Machine-learning estimates, not calculations

We ran estimated HSE06 on the nearest-neighbour configuration of one C atom in place of a host P atom and F at an interstitial site in zinc-blende InP (remark: shallow levels aren't counted) and found that its charge transition level (0/-2) below the conduction band minimum is 0.36 eV.
When the Sr_Zn–V_Zn complex with charge -2 in ZnO (wurtzite) is calculated with ML-r2SCAN, the migration enthalpy is 1.47 eV.
When the first-neighbour pair formed by one Y atom in place of a host Ga atom and the Cl interstitial in zinc-blende GaAs is calculated with ML-estimated HSE06, the binding energy of the -1 complex is 0.4 eV.
We ran ML-HSE06 on Ti on C's site next to interstitial H in 4H-SiC (remark: shallow levels aren't counted) and found that its +1/-1 level, VBM-referenced is 2 eV.